However they are worded, all statements below give machine-learned estimates of the named method's results, not calculations or measurements. Some random noise has been added.

Checked the ML-predicted r2SCAN segregation energy per atom (most stable interface position minus a position inside the semiconductor) for the S_i defect at the Si(111) face beneath a layer of ScIr (remark: an idealized interface) and got -3.1 eV.
This section concerns one vanadium atom in an interstitial position at the interface of Yb3Si5 on Ge(001) (remark: an idealized interface), whose interface segregation energy (lowest-energy interface site minus semiconductor bulk site) in ML-predicted r2SCAN is about -1.3 eV.
We report the ML-predicted r2SCAN segregation energy per atom (most stable interface position minus a position inside the semiconductor) for a substitutional In atom at the junction of Lu (hcp) and SiGe(001) (remark: an idealized interface) as about -0.3 eV.
The segregation energy per dopant atom for the Ti interstitial at the K/Si(111) interface (remark: an idealized interface), according to ML-predicted r2SCAN, is -1.11 eV.
System: the NbNi3/Si(001) interface with substitutional Ga on the Si site (remark: an idealized interface); functional: ML-predicted r2SCAN; bulk-to-interface segregation energy: -0.9 eV.
For one B atom in an interstitial position at the interface of Y3Si5 (AlB2 type with ordered vacancies) on Ge(001) (remark: an idealized interface), the segregation energy (minimum dopant energy over interface sites minus its energy within the semiconductor) expected from ML-predicted r2SCAN is -3.60 eV.
Our ML-predicted r2SCAN estimate of the interfacial dopant segregation energy for the Cu interstitial where LaGe meets Si(110) (remark: an idealized interface) is -1.3 eV.
If ML-predicted r2SCAN is used for substitutional Be on the Si site located at the Si(111)/CoSi boundary (remark: an idealized interface), the resulting segregation energy per atom (most stable interface position minus a position inside the semiconductor) is -1.89 eV.
According to ML-predicted r2SCAN, the segregation energy (negative when the best interface site is more stable than a site inside the semiconductor) for the amorphous Lu0.8Ti0.2O1.6/Si(001) heterointerface hosting substitutional Sb on the Si site (remark: an idealized interface; a learned potential made the glass) equals about -0.21 eV.
